Learned estimates of DFT results.

When CaScAgTe3 (P21/m, no. 11) is calculated with ML-r²SCAN+rVV10, the electron density-of-states effective mass is 0.74 m0.
When ZnPdCl$_{6}$ (#163) is calculated with ML-r²SCAN+rVV10, the electron density-of-states effective mass is 12.2 m0.